Surrogate-model predictions

estimated r²SCAN+rVV10 run on C2/m TaSb2(20-1) on P63/mmc AuSn(0001) finished: work of separation = 1.7 J/m^2
estimated r²SCAN+rVV10 run on scheelite-type ZrGeO4(001)/trigonal Ge2As2Te5(0001) junction finished: work of separation = 0.4 J/m^2
estimated r²SCAN+rVV10 run on cubic ZnSe(110)/cubic Rb2S(110) junction finished: work of separation = 0.6 J/m^2
estimated r²SCAN+rVV10 run on cubic HfRu(100)/tetragonal MgH2(100) junction (remark: this method failed a lab check: work of separation) finished: work of separation = 2.8 J/m^2
estimated r²SCAN+rVV10 run on ScPO4(100) (zircon type)–Cu3Au(111) interface (remark: this method failed a lab check: a work of adhesion's change between two substrates) finished: work of separation = 0.6 J/m^2
estimated r²SCAN+rVV10 run on hexagonal NbAu2(11-20)/orthorhombic Bi2GeO5(100) junction (remark: this method failed a lab check: work of separation) finished: work of separation = 1.8 J/m^2
estimated r²SCAN+rVV10 run on hexagonal LaCu2(10-11)/rhombohedral RbSmO2(10-11) junction (remark: this method failed a lab check: work of separation) finished: work of separation = 0.9 J/m^2
estimated r²SCAN+rVV10 run on tetragonal NbAs(001)/ε-ZnO2H2(101) junction (remark: this method failed a lab check: work of separation) finished: work of separation = 1.6 J/m^2
estimated r²SCAN+rVV10 run on P42/nmc HfO2(100) on Fm-3m Rb2TeCl6(100) finished: work of separation = 0.3 J/m^2
estimated r²SCAN+rVV10 run on Fm-3m Pb(111) on P6/mmm TiB2(0001) finished: work of separation = 2.9 J/m^2
estimated r²SCAN+rVV10 run on cubic CoSi(100)/cubic HfN(100) junction finished: work of separation = 3.1 J/m^2
estimated r²SCAN+rVV10 run on ZrN(001) (rock salt type)–Rh(001) interface (remark: this method has passed no lab check, and failed one on pairs that react) finished: work of separation = 3.9 J/m^2
estimated r²SCAN+rVV10 run on orthorhombic Fe3Al2Si4(010)/tetragonal ZrAl3(101) junction finished: work of separation = 3.1 J/m^2
estimated r²SCAN+rVV10 run on Fm-3m CsF(100) on P42/mnm CoF2(100) finished: work of separation = 0.3 J/m^2
estimated r²SCAN+rVV10 run on orthorhombic PtGe(101)/monoclinic PaOBr3(10-1) junction (remark: this method failed a lab check: work of separation) finished: work of separation = 0.4 J/m^2
estimated r²SCAN+rVV10 run on R-3c CaCO3(10-14) on Pnma YScO3(110) finished: work of separation = 1.1 J/m^2
estimated r²SCAN+rVV10 run on cubic PrB6(111)/rhombohedral SmSI(0001) junction (remark: this method failed a lab check: work of separation) finished: work of separation = 0.3 J/m^2
estimated r²SCAN+rVV10 run on Imm2 Cu2GeTe3(101) on Fm-3m PbF2(111) (remark: this method failed a lab check: work of separation) finished: work of separation = 0.5 J/m^2
estimated r²SCAN+rVV10 run on Pm-3n Nb3Ge(100) on Fm-3m NdTe(100) finished: work of separation = 1.9 J/m^2
estimated r²SCAN+rVV10 run on tetragonal RuIn3(001)/cubic PbTe(100) junction finished: work of separation = 0.9 J/m^2
estimated r²SCAN+rVV10 run on hexagonal Ta2AlC(0001)/cubic AuZn(111) junction finished: work of separation = 3.7 J/m^2
estimated r²SCAN+rVV10 run on cubic AlSb(110)/tetragonal Ba2ZrO4(001) junction finished: work of separation = 0.7 J/m^2
estimated r²SCAN+rVV10 run on TiSi2(111) [Fddd]/hexagonal Ru(10-11) junction finished: work of separation = 4.8 J/m^2
estimated r²SCAN+rVV10 run on Fm-3m ZrB12(111) on P63/mmc Mg(10-10) finished: work of separation = 3.9 J/m^2
estimated r²SCAN+rVV10 run on α-W(100)/TiSi2(001) [Cmcm] junction finished: work of separation = 4.7 J/m^2
estimated r²SCAN+rVV10 run on cubic TiRu(110)/η′-Cu6Sn5(001) junction finished: work of separation = 3 J/m^2
estimated r²SCAN+rVV10 run on Pm-3m RuAl(100) on I-4m2 KGa3(112) (remark: this method failed a lab check: work of separation) finished: work of separation = 3.7 J/m^2
estimated r²SCAN+rVV10 run on tetragonal NbTe4(111)/hexagonal Re(0001) junction finished: work of separation = 2.3 J/m^2
estimated r²SCAN+rVV10 run on cubic Laves phase PrPt2(110)/TaN(10-11) [P-62m] junction finished: work of separation = 3 J/m^2
estimated r²SCAN+rVV10 run on Im-3m Na(110) on Fd-3m Ge(110) (remark: this method failed a lab check: work of separation) finished: work of separation = 1.7 J/m^2
estimated r²SCAN+rVV10 run on C-terminated Ti3AlC(111) (antiperovskite type)–Ag(001) interface (remark: this method has passed no lab check, and failed one on pairs that react) finished: work of separation = 2.4 J/m^2
estimated r²SCAN+rVV10 run on Pm-3m ScPd3(110) on C2/c ZrMo2O8(001) (remark: this method failed a lab check: work of separation) finished: work of separation = 1.8 J/m^2